Estimated by a model fitted to DFT

crystal; space group; case; theory; remark; result
beta-Ga2O3; C2/m; C on O's site next to Fe on Ga's site; surrogate HSE06; shallow levels aren't counted; thermodynamic +3/0 level above the valence band 2.5 eV
ZB InP; -; substitutional Cu on the In site and substitutional C on the P site side by side; ML-predicted HSE06; -; fixed-charge binding energy for C_P(-1) + Cu_In(-2) → C_P–Cu_In(-3) -0.92 eV
BN; -; interstitial Pd atom in charge state +1, hexagonal; ML-estimated HSE06; -; rate-limiting migration barrier 0.3 eV
A-La2O3; -; first-neighbour pair formed by B occupying one La site and Zr occupying one La site; ML-predicted HSE06; shallow levels aren't counted; ε(-2/-3) referenced to the valence band edge 4.85 eV
diamond cubic Si; Fd-3m; fluorine interstitial paired with interstitial silicon; estimated HSE06; shallow levels aren't counted; transition level below conduction band (+1/-1) 0.18 eV
HfZrO4; Pc; nearest-neighbor pair of scandium substituting for hafnium and copper in place of one zirconium atom, an ordered alloy; surrogate HSE06; shallow levels aren't counted; charge transition level (-2/-3) below the conduction band minimum 3.58 eV
HfSiO4; I41/amd; Si on Hf's site next to Sr on Si's site; estimated HSE06; -; charge-conserving binding energy for Si_Hf(-1) + Sr_Si(-2) → Si_Hf–Sr_Si(-3) 0.61 eV
rock-salt MgO; -; first-neighbour pair formed by the B-on-Mg substitution and Ni on the Mg sublattice; ML-HSE06; shallow levels aren't counted; +1/0 charge-state transition energy above the VBM 4.63 eV
rutile TiO2; P42/mnm; Li_i interstitial beside interstitial H; estimated HSE06; -; binding energy (positive if they attract) (between neutral defects) -0.03 eV
α-quartz SiO2; P3221; complex of As in place of one Si atom and an extra, interstitial N atom; ML-HSE06; shallow levels aren't counted; E(+2/+1) − E_VBM 0.72 eV
4H-SiC; P63mc; single Fe interstitial directly beside Si on the C sublattice; ML-predicted HSE06; shallow levels aren't counted; +3/+2 charge-state transition energy above the VBM 0.08 eV
α-Al2O3; -; H at an interstitial site and one Be atom in place of a host Al atom side by side; surrogate HSE06; -; binding energy in the neutral charge state 6.12 eV
monoclinic HfO2; -; interstitial sodium next to interstitial vanadium; ML-predicted HSE06 hybrid DFT; shallow levels aren't counted; trap depth Ec − Et (3+/4+) 3.35 eV
sinoite (Si2N2O); -; Cl at a site normally held by N and a vacant N site side by side; estimated HSE06; shallow levels aren't counted; -2/-3 level, VBM-referenced 6.36 eV
zircon (ZrSiO4); -; one H atom in an interstitial position immediately neighbouring W substituting for Si; ML-estimated HSE06; -; association energy for W_Si(-1) + H_i(-1) → W_Si–H_i(-2) 0.63 eV
wurtzite AlN; -; Ba_Al-O_N pair; surrogate HSE06; -; binding energy with pair and constituents neutral 5.52 eV
alpha-quartz GeO2; P3121; substitutional In on the Ge sublattice beside F at an O site; ML-HSE06; shallow levels aren't counted; energy of the +1/0 transition above the valence band top 0.51 eV
wurtzite GaN; -; Nb occupying one Ga site paired with interstitial Li at nearest-neighbour distance; ML-HSE06; -; binding energy (positive if they attract) (Nb_Ga(0) + Li_i(+1) → Nb_Ga–Li_i(+1)) 0.27 eV
monoclinic ZrO2; -; nearest-neighbor pair of interstitial copper and a Ta_Zr substitution; estimated HSE06; shallow levels aren't counted; +1/0 ionization level above the VBM 4.4 eV
wurtzite ZnO; P63mc; Y_Zn substitution next to the Zn vacancy; ML-HSE06; shallow levels aren't counted; E(0/-1) − E_VBM 0.74 eV
CuAu-I ordered InGaAs2; P-4m2; S on As's site next to interstitial vanadium (V, which isn't a vacancy), an ordered alloy; ML-predicted HSE06 hybrid DFT; -; binding energy of the complex for S(As)• + vanadiumᵢ• -> (S(As)-vanadiumᵢ)•• (positive means attraction) -0.19 eV
bixbyite In2O3; Ia-3; V_O defect immediately neighbouring Sc occupying one In site; surrogate HSE06; -; binding energy evaluated at mid-gap 0.07 eV
bixbyite Sc2O3; -; Mg at a Sc site next to an extra, interstitial Fe atom; ML-predicted HSE06; -; E_B (neutral) 4.02 eV
zinc-blende GaAs; F-43m; nearest-neighbour pair of Zr at a site normally held by Ga and a single Si atom replacing As; ML-predicted HSE06; -; neutral-state association energy 1.75 eV
zinc-blende CdTe; -; Li_Cd substitution next to a missing Te atom; ML-HSE06; -; binding energy (attraction positive) for Li_Cd(-1) + v_Te(0) → Li_Cd–v_Te(-1) 0.27 eV
cubic ZnTe; -; nearest-neighbor pair of tantalum at a zinc site and a lanthanum atom occupying a zinc site; surrogate HSE06; -; neutral binding energy 0.79 eV
BeO; P63mc; vacancy-mediated phosphorus diffusion, wurtzite, on O's site, paired with a vacancy of O, charge +1; estimated HSE06; -; migration barrier 3.1 eV
crystalline InGaZnO4, with Ga and Zn ordered in rows; -; K atom at an interstitial site beside a W_In substitution; ML-predicted HSE06; -; stabilization energy of the pair in W_In(+2) + K_i(+1) → W_In–K_i(+3) -0.57 eV
rutile SnO2; -; I on O's site next to Na on Sn's site; ML-estimated HSE06; -; complex binding energy for total charge -1 2.67 eV
GaP; F-43m; Be_Ga bound to a nearest-neighbour Ga vacancy with charge -4, zinc-blende; estimated HSE06; -; kinetic barrier to long-range diffusion 2.02 eV
diamond (C); -; N on C's site next to O on C's site; estimated HSE06; shallow levels aren't counted; ε(+1/0) − E_V 2.21 eV
β-Si3N4; -; first-neighbour pair formed by Ag occupying one Si site and the As_N substitutional defect; surrogate HSE06; shallow levels aren't counted; thermodynamic charge transition level (+1/0) from the valence band 1.28 eV